Machine-learning estimates, not calculations

Q: What does ML-DFT-HSE06 give for Sn on Ga's site next to interstitial K in InGaZnO4 in P2/m (an ordered alloy)?
A: The E_bind (energy cost of separating the pair) for p-type limit, EF = Ev is -0.37 eV.

Task: estimate the estimated DFT-HSE06 result for interstitial Cr next to interstitial N in monoclinic HfO2 in P21/c (remark: shallow levels aren't counted).
Answer: (3-/2-) triple acceptor level above the valence band 4.62 eV

Task: estimate the estimated DFT-HSE06 result for a Cl–Ni defect pair (Cl_O–Niᵢ) in ceria (CeO₂) in Fm-3m, no. 225.
Answer: E_bind (energy cost of separating the pair) for Cl_O¹⁺ + Niᵢ²⁺ ⇌ (Cl_O–Niᵢ)³⁺ 0.08 eV

Task: estimate the ML-DFT-HSE06 result for a Ga–Re defect pair (Ga_Si–Re_C) in 4H-SiC (remark: shallow levels aren't counted).
Answer: (1-/0) acceptor level above the valence band 3.04 eV

Q: What does ML-predicted DFT-HSE06 give for a vacancy–K defect pair (V_O–Kᵢ) in monoclinic Ga₂O₃?
A: The E_bind (energy cost of separating the pair) for V_O²⁺ + Kᵢ¹⁺ ⇌ (V_O–Kᵢ)³⁺ is -0.49 eV.

Task: estimate the ML-predicted DFT-HSE06 result for a vacancy–K defect pair (V_As–Kᵢ) in B3 AlAs (remark: shallow levels aren't counted).
Answer: (1-/0) acceptor level above the valence band 2.02 eV

Q: What does ML-estimated DFT-HSE06 give for a Mn–P defect pair (Mn_Ga–P_N) in wurtzite GaN in P6₃mc, no. 186?
A: The E_bind (energy cost of separating the pair) for Mn_Ga¹⁻ + P_N⁰ ⇌ (Mn_Ga–P_N)¹⁻ is 0.12 eV.

Task: estimate the ML-DFT-HSE06 result for Ni migration by the vacancy mechanism in TiO2 in P42/mnm (rutile, on Ti's site, paired with a vacancy of Ti, charge +2).
Answer: migration barrier 2.07 eV